# A fitted model's guesses for materials that may not exist (not simulated directly)

Calculations on LiTaSiO₅ (space group C2/c, No. 15) with ML-r²SCAN yield an optical dielectric constant calculated with r2SCAN of 3.57.
Calculations on amorphous As₃₀Sb₃₁Se₃₁Te₈ with ML-r²SCAN+rVV10 (remark: a learned potential made the glass) yield a mass density of 5.29 g/cm³.
With ML-HSE, we obtain for CaMgTe2 (space group P21/c) a predicted energy band gap of 2.71 eV.
Calculations on the (0001) surface of Rh3Pd2 (space group R-3m) with ML-r²SCAN+rVV10 yield a surface energy σ of 1.82 J/m2.
With ML-r²SCAN, we obtain for the CaSi₂/GaAs(110) interface a γ_int of -0.34 J/m2.
With ML-r²SCAN, we obtain for a neutral Al vacancy (V_Al) in yttrium aluminum carbide (YAl₃C₃) (space group Pbca, No. 61) (Al-rich conditions) a defect formation enthalpy ΔH_f of 4.22 eV.
With ML-r²SCAN+rVV10, we obtain for the (011) surface of ZnFeW intermetallic (space group Fddd, No. 70) a surface energy σ of 2.66 J/m2.
Calculations on Ca17Be2Si6As10 (space group Pbca) with ML-r²SCAN yield a bulk modulus B of 51.1 GPa.
With ML-r²SCAN, we obtain for potassium platinum indium oxide (K₃PtIn₃O₈) (space group R3̄m, No. 166) a predicted energy band gap of 2.41 eV.
Calculations on Tb₆VMo₂Ru₉ intermetallic (space group R3m, No. 160) with ML-r²SCAN yield a plasma frequency of 3.04 eV.
With ML-r²SCAN, we obtain for the (110) surface of calcium lanthanum tin nitride (CaLa₂SnN) (space group P4/mmm, No. 123) a work function Φ of 2.25 eV.
With ML-r²SCAN, we obtain for Nb2P2AlSb (space group I-42d) (remark: without LO-TO splitting) a highest optical phonon frequency at Γ of 414 1/cm.
With ML-r²SCAN with HSE06 band edges, we obtain for the HfGe/O-terminated diamond(100) interface (remark: this method failed a lab check) a φ_Bn of 3.00 eV.
Calculations on Zr₆IrAu₅ intermetallic (space group Cmmm, No. 65) with ML-r²SCAN yield a formation energy per atom of -0.59 eV/atom.
With ML-r²SCAN+rVV10, we obtain for Cl₄H₁₂Br₄PtS₂ (space group P2₁/c, No. 14) an electron effective mass m* of 1.58 m_e.
Calculations on Si0.0625Ge0.9375/In0.375Ga0.625P on InP(001) with ML-HSE06 + spin-orbit coupling (remark: this method failed a lab check) yield a conduction band lineup (In₀.₃₇₅Ga₀.₆₂₅P measured from Si₀.₀₆₂₅Ge₀.₉₃₇₅) of 0.36 eV.
Calculations on the (211) surface of Ca2Cu2Pb (space group P4/mbm) with ML-r²SCAN yield a surface energy σ of 0.74 J/m2.
Calculations on W5Pt3C (space group P63/mcm) with ML-r²SCAN (remark: without LO-TO splitting) yield a highest optical phonon frequency at Γ of 625 1/cm.
With ML-r²SCAN, we obtain for amorphous Hf₀.₆₉La₀.₃₁O₁.₁₆₅N₀.₄₅₃ (remark: a learned potential made the glass) a zero-frequency dielectric constant of 23.5.
With ML-r²SCAN, we obtain for ScHf2MnCu2Al3 (space group P3m1) a plasma frequency of 2.01 eV.
With ML-r²SCAN, we obtain for RaLu2F8 (space group C2/m) a hole effective mass of 7.8 m_e.
With ML-HSE, we obtain for S on F's site in CaSr3F8 (space group Pm-3m) (remark: further charges may be stable) an E(0/1+) - E_VBM of 3.55 eV.
With ML-r²SCAN+rVV10, we obtain for Ra₂Zr₂Ag₂Te₃Mo₃O₂₂ (space group P1, No. 1) a shear modulus of elasticity of 30.4 GPa.
With ML-r²SCAN+rVV10, we obtain for barium magnesium selenide (BaMg₃Se₄) (space group P6₃/mmc, No. 194) (at T = 300 K) an isotopically pure κ_ph of 2.24 W/m·K.